Approximate values: calculated results with some random noise added.

Approximate r²SCAN+rVV10 with HSE06 band edges puts the E_c(film) - E_c(substrate) for the NaInSe2(01-12)/Sb2TeSe2(0001) heterojunction at about -0.3 eV.
Property: solute partitioning energy from germanium into GaAs; system: Na as an interstitial at the interface of GaAs on Ge(001) (1.55×10¹⁴ per cm²); approximate r2SCAN value: about 0.04 eV.
The approximate r2SCAN lowest energy found relative to the nearest-neighbour configuration for defects 4.91 Å apart in charge state +2 for the S–Si complex (S_As–Si_In) in CuAu-type In0.5Ga0.5As (ordered alloy structure) is about -0.52 eV.
The E_c(second layer) - E_c(first layer) that approximate HSE06+SOC assigns to the AlAsSb (75% Sb)/InAsSb (6.25% Sb) interface (substrate: InAs(110)) is about -1.15 eV.
With exchange and correlation described by approximate r2SCAN, the lowest energy found relative to the nearest-neighbour configuration for defects 4.52 Å apart in charge state 0 for the As–Ga complex (As_Si–Ga_Si) in elemental silicon is about 0.4 eV.
What does approximate HSE06+SOC give for the electron Schottky barrier shift Δφ_Bn of In for Si in plane 2 (site 2, with 1 Ti and 4 Si as neighbours) at a contact of amorphous Ti0.50Si0.50 on Si, sample 7? about 0.0 eV.
We consider the C–Fe complex (C_N–Fe_Ga) in gallium mononitride, for which the approximate HSE06 metastable (2+/+) double donor level below the conduction band is about 3.89 eV.
Entry for Ru5Si3(110) on top of V2MoO8(010) (remark: this method failed a lab check: a barrier's change between two metals on one substrate): approximate r²SCAN+rVV10 with HSE06 band edges barrier height Φ_Bn = about -0.04 eV.
The approximate HSE06 result for the pairing energy for E_F = E_v + E_g/2 (energy cost of separating the pair) of the N–S complex (N_As–S_As) in gallium monoarsenide is 0.31 eV.
This section concerns the Y–Zr complex (Y_Al–Zr_Al) in aluminium nitride, whose pairing energy for neutral defects (energy cost of separating the pair) in approximate HSE06 is about -0.02 eV.
This section concerns the tetragonal ZrO2(001)/Sc4C3(100) heterojunction, whose E_c(film) - E_c(substrate) in approximate r²SCAN+rVV10 with HSE06 band edges is about -0.31 eV.
Entry for substitutional Sb on the N site at the Al0.25Ga0.75N/GaN(0001) interface (2.85×10¹⁴ cm⁻²): approximate r2SCAN partition energy E_part (in Al0.25Ga0.75N − in GaN) = 0.39 eV.
